* crystalline Ti3TaC4/amorphous HfO2 interface: ML-r2SCAN (remark: a learned potential made the glass; this method failed a lab check) effective metal work function 4.4 eV
* Ir3Os/amorphous Al2O3 interface: ML-r2SCAN (remark: a learned potential made the glass; this method failed a lab check) effective metal work function 4.9 eV
* Be/amorphous ZrO2 interface: ML-r2SCAN (remark: a learned potential made the glass; this method failed a lab check) effective metal work function 3.7 eV
* crystalline Hf3PtN4/amorphous Al2O3 interface: ML-r2SCAN (remark: a learned potential made the glass; this method failed a lab check) effective metal work function 4.9 eV